Machine-learning estimates, not calculations

Formula & Functional & Remark & W$_{sep}$ [J/m2] \\
\hline
ScGe(010) (Cmcm)/Pa(110) (I4/mmm) interface & ML-r2SCAN+rVV10 & - & 2.33 \\
Y$_2$BiO$_2$(101) (I4/mmm)/Pm(0001) (P6$_3$/mmc) interface & ML-r2SCAN+rVV10 & - & 1.74 \\
Ta$_2$GaC(0001) (P6$_3$/mmc)/Li$_2$O(111) (Fm-3m) interface & ML-r2SCAN+rVV10 & this method failed a lab check: work of separation & 2.07 \\
BaHBr(001) (P4/nmm)/SrCO$_3$(101) (Pnma) interface & ML-r2SCAN+rVV10 & - & 0.31 \\
Pnma HfSi(001) on P-3m1 ZrSe2(0001) & ML-r2SCAN+rVV10 & this method failed a lab check: work of separation & 0.97 \\
CoSi(100) (P2$_1$3)/HfGe$_2$(010) (Cmcm) interface & ML-r2SCAN+rVV10 & - & 2.97 \\
V(110) on Y2SiO5(001) (X2 oxyorthosilicate structure) & ML-r2SCAN+rVV10 & this method failed a lab check: a work of adhesion's change between two substrates & 1.54 \\
HfTe$_5$(010) (Cmcm)/Hf$_5$Ge$_3$(0001) (P6$_3$/mcm) interface & ML-r2SCAN+rVV10 & - & 1.76 \\
BaMoO$_3$(100) (Pm-3m)/TiGa$_3$(112) (I4/mmm) interface & ML-r2SCAN+rVV10 & - & 2.02 \\
Hf$_3$Si$_2$(100) (P4/mbm)/CuInS$_2$(101) (I-42d) interface & ML-r2SCAN+rVV10 & this method failed a lab check: work of separation & 2.68 \\
CsPbBr$_3$(110) (Pm-3m)/Sb$_2$Se$_3$(100) (Pnma) interface & ML-r2SCAN+rVV10 & - & 0.22 \\
LaSeF(0001) (P6$_3$/mmc)/CaZn$_2$P$_2$(10-11) (P-3m1) interface & ML-r2SCAN+rVV10 & - & 0.73 \\
I4/mcm Cr5B3(112) on Cmcm ScSi(001) & ML-r2SCAN+rVV10 & - & 3.5 \\
Pnma NiGe(001) on Fm-3m KF(100) & ML-r2SCAN+rVV10 & this method failed a lab check: work of separation & 0.35 \\
Ta$_2$Si(112) (I4/mcm)/CdCN$_2$(01-12) (R-3m) interface & ML-r2SCAN+rVV10 & this method failed a lab check: work of separation & 2.09 \\
I4/mmm TiH2(101) on R-3c GaF3(01-12) & ML-r2SCAN+rVV10 & this method failed a lab check: work of separation & 0.86 \\
R-3m Sb2Te3(0001) on P6322 BaAl2O4(0001) & ML-r2SCAN+rVV10 & - & 0.42 \\
CrSb(0001) (P6$_3$/mmc)/SiO$_2$(001) (P4$_1$2$_1$2) interface & ML-r2SCAN+rVV10 & this method failed a lab check: work of separation & 2.24 \\
Nb$_4$O$_5$(101) (P4$_2$/nmc)/AuZn(110) (Pm-3m) interface & ML-r2SCAN+rVV10 & - & 1.71 \\
CoAl(110) (Pm-3m)/BaF$_2$(110) (Fm-3m) interface & ML-r2SCAN+rVV10 & this method failed a lab check: work of separation & 0.41 \\
TaB$_2$(0001) (P6/mmm)/CdS(0001)A (P6$_3$mc) interface & ML-r2SCAN+rVV10 & this method failed a lab check: work of separation & 3.05 \\
NbAs$_2$(20-1) (C2/m)/CaIn$_2$P$_2$(0001) (P6$_3$/mmc) interface & ML-r2SCAN+rVV10 & this method failed a lab check: work of separation & 1.88 \\
Fm-3m Co2FeAl(110) on P4/mmm SrNb4O6(001) & ML-r2SCAN+rVV10 & - & 1.61 \\
LaS(100) (Fm-3m)/Sr$_2$Nb$_2$O$_7$(010) (Cmc2$_1$) interface & ML-r2SCAN+rVV10 & this method failed a lab check: work of separation & 1.28 \\
Co$_2$Si(100) (Pnma)/Fe$_2$B(001) (I4/mcm) interface & ML-r2SCAN+rVV10 & - & 4.86 \\
LaZn$_5$(10-10) (P6/mmm)/PtCoO$_2$(01-12) (R-3m) interface & ML-r2SCAN+rVV10 & - & 2.77 \\
InP(100) (F-43m)/AgBr(110) (Fm-3m) interface & ML-r2SCAN+rVV10 & - & 1.05 \\
CoSi(111) (P2$_1$3)/CsICl$_2$(01-12) (R-3m) interface & ML-r2SCAN+rVV10 & this method failed a lab check: work of separation & 1.3 \\
ZrB$_{12}$(110) (Fm-3m)/CoSn$_2$(101) (I4/mcm) interface & ML-r2SCAN+rVV10 & - & 2.38 \\
Na(110) on ZrO2-ended BaZrO3(001) (cubic perovskite structure) & ML-r2SCAN+rVV10 & this method failed a lab check: a work of adhesion's change between two substrates & 0.69 \\
ZrAl$_3$(001) (I4/mmm)/Ca(110) (Fm-3m) interface & ML-r2SCAN+rVV10 & - & 1.65 \\
Os(0001)–S-ended Ti$_2$SC(0001) interface & ML-r2SCAN+rVV10 & this method has passed no lab check, and failed one on pairs that react & 2.47 \\